At the ML-r²SCAN+rVV10 with HSE06 band edges level, YPtSb(110) covered by AlP(110) shows a valence-band offset (AlP minus YPtSb) of -1.65 eV. At the ML-DFT (r2SCAN) level, CuBeP (space group P4/nmm) shows an estimated band-gap energy of 0.20 eV. According to ML-r²SCAN+U, MgTaNbO<sub>6</sub> (space group P2<sub>1</sub>2<sub>1</sub>2) has a heat of formation of -3.10 eV/atom. According to an ML model of a learned potential, amorphous Si<sub>16.8</sub>La<sub>10.2</sub>Ta<sub>9.5</sub>O<sub>45.8</sub>N<sub>17.8</sub> has a mass density ρ<sub>m</sub> of 5.40 g/cm³.